Surrogate-model predictions

ML-r2SCAN+rVV10 run on cubic AlAs (100)/cubic GeTe (100) junction finished: work of separation = 1.05 J m⁻²
ML-r2SCAN+rVV10 run on orthorhombic W2C (111)/cubic Mo3Si (100) junction finished: work of separation = 4.85 J m⁻²
ML-r2SCAN+rVV10 run on fcc Al (100)/CsCl-type PrHg (111) junction finished: work of separation = 1.91 J m⁻²
ML-r2SCAN+rVV10 run on rhombohedral NdAlO3 (10-14)/columbite CaNb2O6 (010) junction finished: work of separation = 2.04 J m⁻²
ML-r2SCAN+rVV10 run on cubic Ta3Al2C (110)/trirutile Bi2MgO6 (110) junction (remark: this method failed a lab check: work of separation) finished: work of separation = 7.79 J m⁻²
ML-r2SCAN+rVV10 run on tetragonal Hf3Te2 (001)/tetragonal LaOBr (001) junction (remark: this method failed a lab check: work of separation) finished: work of separation = 0.23 J m⁻²
ML-r2SCAN+rVV10 run on fcc Cu (110)/cubic Ge (110) junction (remark: this method failed a lab check: work of separation) finished: work of separation = 2.38 J m⁻²
ML-r2SCAN+rVV10 run on fcc Al (111)/β-Ta2N (0001) junction finished: work of separation = 4.31 J m⁻²
ML-r2SCAN+rVV10 run on hexagonal Hf (10-10)/cubic CaO (100) junction (remark: this method failed a lab check: work of separation) finished: work of separation = 1.44 J m⁻²
ML-r2SCAN+rVV10 run on CsCl-type NdCd (110)/rhombohedral MgTiO3 (01-12) junction (remark: this method failed a lab check: work of separation) finished: work of separation = 1.41 J m⁻²
ML-r2SCAN+rVV10 run on La (001) on top of TiO2 (100) (rutile structure) (remark: this method failed a lab check: a work of adhesion's change between two substrates) finished: work of separation = 1.89 J m⁻²
ML-r2SCAN+rVV10 run on R-3c Zr3O(10-11) on Fm-3m La(100) finished: work of separation = 2.31 J m⁻²
ML-r2SCAN+rVV10 run on orthorhombic CoB (210)/cubic HfW2 (110) junction finished: work of separation = 4.89 J m⁻²
ML-r2SCAN+rVV10 run on cubic V3Sb (100)/cubic TaC (100) junction finished: work of separation = 2.91 J m⁻²
ML-r2SCAN+rVV10 run on spinel MgIn2S4 (100)/scheelite CaWO4 (001) junction finished: work of separation = 0.63 J m⁻²
ML-r2SCAN+rVV10 run on cubic Sc3InN (100)/cubic YSb (100) junction finished: work of separation = 2.37 J m⁻²